Machine-learning estimates, not calculations

When Mg on Al's site next to Mn on Al's site in wurtzite AlN [P63mc] is calculated with estimated HSE06, the E_bind (energy released on pairing) for (Mg_Al-Mn_Al)²⁻ formed from Mg_Al⁻ + Mn_Al⁻ is -0.56 eV. When F on O's site next to interstitial O in α-Al2O3 [R-3c] is calculated with ML-estimated HSE06, the E_bind (energy released on pairing) for neutral pair from neutral constituents is 4.56 eV.